Neural-network predictions for real and hypothetical materials (not calculations):

Calculations on Y2Ir2Sn (Cmmm) with ML-r2SCAN yield a modulus of elasticity in shear of 41.6 GPa.
Calculations on AlNi5Pd2 (Pbam) with ML-r2SCAN yield a modulus of elasticity in shear of 76 GPa.
With ML-r2SCAN, we obtain for Bi3Li7S8 (P3m1) a modulus of elasticity in shear of 19.1 GPa.
With ML-r2SCAN, we obtain for Ag2F18MgRu2Te (C2/c) a modulus of elasticity in shear of 9.4 GPa.
Calculations on Ca2Co3Ti (Cmmm) with ML-r2SCAN yield a modulus of elasticity in shear of 36.7 GPa.
With ML-r2SCAN, we obtain for W7ReGe4 (P4/mmm) a modulus of elasticity in shear of 135 GPa.
With ML-r2SCAN+rVV10, we obtain for BiAg3Se3 (Cm) a modulus of elasticity in shear of 11.0 GPa.
With ML-r2SCAN, we obtain for O8Ta2W (Pmn21) a modulus of elasticity in shear of 65 GPa.
Calculations on As2C2NbTi3 (P3m1) with ML-r2SCAN yield a modulus of elasticity in shear of 109 GPa.
Calculations on GaKSe2 (I4/mcm) with ML-r2SCAN yield a modulus of elasticity in shear of 17.1 GPa.
With ML-r2SCAN, we obtain for CsRb2KSb2O5 (Cm) a modulus of elasticity in shear of 11.9 GPa.
With ML-r2SCAN+rVV10, we obtain for BiWAsO6 (P31m) a modulus of elasticity in shear of 33.5 GPa.
With ML-r2SCAN, we obtain for Ir4Rh6Zr (P-6m2) a modulus of elasticity in shear of 136 GPa.
Calculations on CuHfS4Ta (Imma) with ML-r2SCAN yield a modulus of elasticity in shear of 40.5 GPa.
With ML-r2SCAN, we obtain for Rb2MgMnH6 (P-3m1) a modulus of elasticity in shear of 12.9 GPa.
Calculations on Cs9GaPb7Rb4Sn6Te3 (P21) with ML-r2SCAN+rVV10 yield a modulus of elasticity in shear of 5.9 GPa.
With ML-r2SCAN, we obtain for AsAuRhSc6 (P-1) a modulus of elasticity in shear of 36.2 GPa.
Calculations on SrZn2Al2 (I4/mmm) with ML-r2SCAN yield a modulus of elasticity in shear of 42.6 GPa.
With ML-r2SCAN, we obtain for Al4AuCa3GaZn3 (R3m) a modulus of elasticity in shear of 38.7 GPa.
With ML-r2SCAN+rVV10, we obtain for Cl3Mg3Sb (Pm) a modulus of elasticity in shear of 10.3 GPa.
With ML-r2SCAN, we obtain for CuMgMnSe4Zn (R-3m) a modulus of elasticity in shear of 26.1 GPa.
Calculations on Ba2AlGa (Pmc21) with ML-r2SCAN yield a modulus of elasticity in shear of 12.2 GPa.
Calculations on AsBGePd4Sn4 (Cmcm) with ML-r2SCAN yield a modulus of elasticity in shear of 32.5 GPa.
Calculations on Sc2Pd3CuAl4 (Pmmn) with ML-r2SCAN yield a modulus of elasticity in shear of 35.8 GPa.
With ML-r2SCAN, we obtain for BaIn2Sr2 (P4/mbm) a modulus of elasticity in shear of 12.4 GPa.
With ML-r2SCAN, we obtain for Cu2HgSnTe4 (Pnma) a modulus of elasticity in shear of 18.8 GPa.
Calculations on CaNp5Si6 (P-3m1) with ML-r2SCAN yield a modulus of elasticity in shear of 50 GPa.
Calculations on Ba2Ga2Ni4Ru3Te5 (Pm) with ML-r2SCAN+rVV10 yield a modulus of elasticity in shear of 32.7 GPa.
With ML-r2SCAN+rVV10, we obtain for HfLa2O4 (P1) a modulus of elasticity in shear of 62 GPa.
With ML-r2SCAN+U+rVV10, we obtain for Zn2V2O7 (C2/m) a modulus of elasticity in shear of 37.2 GPa.
Calculations on Ba3Hf2N28Si16Y2 (Pm) with ML-r2SCAN yield a modulus of elasticity in shear of 109 GPa.
With ML-r2SCAN, we obtain for GaInSn5 (P4/mmm) a modulus of elasticity in shear of 6.6 GPa.